Estimated by a model fitted to DFT

At the ML-estimated HSE06 level, the Cu_In-Zr_In pair in bixbyite In2O3 (remark: shallow levels aren't counted) shows a transition level below conduction band (0/-1) of 1.16 eV. At the surrogate r2SCAN level, mobile interstitial Ga, q = -1 in Al2O3 (corundum) shows a rate-limiting migration barrier of 1.63 eV.